Estimates, from a fitted model

Columns: ML-estimated a-axis lattice constant [Å]; ML-estimated thermal conductivity [W/m·K]
AgSb0.05Bi0.95Se1.6S0.2Te0.2 (Fm-3m), 5.76 0.273
PtSb2Te4 (R-3m), 4.35 1.53
Sr₄B₆O₁₃ (I4̄3m), 8.9 3.04
KRu₂O₆ (Fd3̄m), 10.3 3.97
Gd₂Mn₃Si₅ (P4/mnc), 9.2 3.46
CeAuB₂.₉₈O₀.₀₂ (I4mm), 3.91 21.8
Zn0.06Hg0.94S (P63mc), 4.98 0.95
Hf₄Cr₂O (Fd3̄m), 11.2 2.73
Cu₉.₅₄₂Pd₀.₄₄₂Sn₂.₉₃₆Si₀.₀₈ (P6₃/m), 8.0 49.8
Ta0.99P0.01N0.969 (Fm-3m), 4.65 53
Co₁.₄Fe₁.₆O₄ (Fd3̄m), 7.7 8.0
TmFe11Ti (I4/mmm), 8.6 13.6
CoCuGeOs (F4̄3m), 5.92 14.7
AgCd12Eu4 (Im-3m), 8.9 18.9
Mn₃O₂ (R32), 4.88 7.5
Ni₀.₈₄Cu₀.₁₆Co₂S₄ (Fd3̄m), 9.6 4.89